formula, symmetry, system, functional, remark, result
LiAl2In2P3Pt3S8, Pc, -, ML-DFT-HSE06, -, estimated band gap 1.6 eV
a-Zr0.8Ga0.2O1.9 on top of monolayer MoS2, -, -, ML-r²SCAN with hybrid band edges, a learned potential made the glass; this method failed a lab check, conduction band lineup (Zr0.8Ga0.2O1.9 measured from MoS2) 1.8 eV
Au2BaSiS4, C2221, -, ML-r²SCAN+rVV10, -, static dielectric constant κ 11
francium potassium antimonide (FrK7Sb16), Fmmm, -, ML-r²SCAN+rVV10, -, bulk modulus B 14 GPa
interface between HfGe and 4H-SiC (0001), -, -, ML-DFT-r2SCAN, -, interface energy 1.9 J/m2
body-centered cubic Nb, -, isolated W solute atom, ML-DFT-r2SCAN, -, solution energy E_sol (elemental solute reference) 0.0 eV
Sn3IrF3, R3m, -, ML-r²SCAN+rVV10, -, bulk modulus B 48 GPa
Bi2CTe(11-3) surface, C2/m, -, ML-DFT-r2SCAN, -, work function Φ 4.1 eV